Estimated by a model fitted to DFT

| crystal | functional | remark | result |
|---|---|---|---|
| hexagonal titanium(10-11) on a tetragonal K2MgH4(001) substrate | ML-r2SCAN+rVV10 | this method failed a lab check: work of separation | work of interfacial separation 0.89 J/m² |
| Pm-3m Ni3Ge(111) on Pm-3m YbPd(111) | ML-r2SCAN+rVV10 | - | work of interfacial separation 3.05 J/m² |
| orthorhombic ruthenium diantimonide (010) on a tetragonal copper aluminum disulfide (110) substrate | ML-r2SCAN+rVV10 | - | work of interfacial separation 0.65 J/m² |
| tetragonal Hf3Ge2(100) on an orthorhombic Ta5B6(010) substrate | ML-r2SCAN+rVV10 | - | work of interfacial separation 3.85 J/m² |
| hexagonal BaAgSb(10-10) on a rhombohedral lanthanum aluminate (10-11) substrate | ML-r2SCAN+rVV10 | - | work of interfacial separation 0.74 J/m² |
| bcc chromium(100) on an orthorhombic indium phosphate (011) substrate | ML-r2SCAN+rVV10 | this method failed a lab check: work of separation | work of interfacial separation 1.99 J/m² |
| P63mc CdS(11-20) on P63mc CuI(10-10) | ML-r2SCAN+rVV10 | - | work of interfacial separation 0.3 J/m² |
| cubic lanthanum dihydride (110) on a hexagonal PtSn(10-10) substrate | ML-r2SCAN+rVV10 | - | work of interfacial separation 2.08 J/m² |
| P6/mmm TiB2(10-12) on P4/nmm TaMoN(001) | ML-r2SCAN+rVV10 | - | work of interfacial separation 3.11 J/m² |
| tetragonal KGa3(112) on a tetragonal lanthanum oxyfluoride (100) substrate | ML-r2SCAN+rVV10 | - | work of interfacial separation 0.65 J/m² |
| P21212 Pd7Se4(100) on Fm-3m Au(100) | ML-r2SCAN+rVV10 | - | work of interfacial separation 2.14 J/m² |
| Fm-3m PtSn2(111) on P-4m2 AlGaAs2(100) [zincblende (110)] | ML-r2SCAN+rVV10 | this method failed a lab check: work of separation | work of interfacial separation 0.91 J/m² |
| β-DyH2(111) on a cubic praseodymium hexaboride (111) substrate | ML-r2SCAN+rVV10 | - | work of interfacial separation 1.69 J/m² |
| Immm RbO(011) on I-42d AgAlSe2(103) | ML-r2SCAN+rVV10 | - | work of interfacial separation 0.4 J/m² |
| cubic TiIr3(110) on a cubic tetrairon nitride (110) substrate | ML-r2SCAN+rVV10 | - | work of interfacial separation 6.39 J/m² |
| trigonal platinum diselenide (0001) on a cubic zinc sulfide (111)B substrate | ML-r2SCAN+rVV10 | this method failed a lab check: work of separation | work of interfacial separation 0.44 J/m² |
| molybdenum(110)/CuAl2-structured dinickel boride (101) interface | ML-r2SCAN+rVV10 | this method has passed no lab check, and failed one on pairs that react | work of separation (WoS) 4.98 J/m² |
| cubic LaMg(100) on a rhombohedral sodium azide (01-12) substrate | ML-r2SCAN+rVV10 | this method failed a lab check: work of separation | work of interfacial separation 0.61 J/m² |
| Fm-3m NbC(100) on P-3m1 Ni2In3(0001) | ML-r2SCAN+rVV10 | - | work of interfacial separation 1.31 J/m² |
| face-centered cubic rhodium(100) on a tetragonal CuAu(110) substrate | ML-r2SCAN+rVV10 | - | work of interfacial separation 4.14 J/m² |
| rhombohedral molybdenum disulfide (0001) on a cubic germanium telluride (100) substrate | ML-r2SCAN+rVV10 | - | work of interfacial separation 0.33 J/m² |
| Pnma Fe3C(110) on Pnnm FeAs2(010) | ML-r2SCAN+rVV10 | this method failed a lab check: work of separation | work of interfacial separation 2.06 J/m² |
| tetragonal manganese dioxide (100) on a monoclinic scandium tantalate (110) substrate | ML-r2SCAN+rVV10 | - | work of interfacial separation 1.46 J/m² |
| Pm-3m TiTc(110) on Cmcm BaZnOS(010) | ML-r2SCAN+rVV10 | this method failed a lab check: work of separation | work of interfacial separation 1.4 J/m² |
| cubic lanthanum antimonide (100) on a tetragonal BaHfN2(001) substrate | ML-r2SCAN+rVV10 | this method failed a lab check: work of separation | work of interfacial separation 0.59 J/m² |
| cubic SrMg(100) on a hexagonal niobium diselenide (0001) substrate | ML-r2SCAN+rVV10 | - | work of interfacial separation 2.07 J/m² |
| chalcopyrite copper aluminum ditelluride (110) on a zinc-blende boron nitride (110) substrate | ML-r2SCAN+rVV10 | - | work of interfacial separation 0.33 J/m² |
| C49 hafnium digermanide (010) on a body-centered cubic tungsten(100) substrate | ML-r2SCAN+rVV10 | - | work of interfacial separation 4.26 J/m² |
| orthorhombic Y3Ge4(001) on a cubic ruthenium aluminide (100) substrate | ML-r2SCAN+rVV10 | - | work of interfacial separation 4.37 J/m² |
| C2/m NbTe2(20-1) on Fd-3m LaMg2(111) | ML-r2SCAN+rVV10 | - | work of interfacial separation 1.65 J/m² |
| niobium(110)/Co2Si-structured dinickel silicide (101) interface | ML-r2SCAN+rVV10 | this method has passed no lab check, and failed one on pairs that react | work of separation (WoS) 4.43 J/m² |
| tetragonal zirconium monosulfide (001) on a CrB-type nickel monoboride (010) substrate | ML-r2SCAN+rVV10 | - | work of interfacial separation 1.45 J/m² |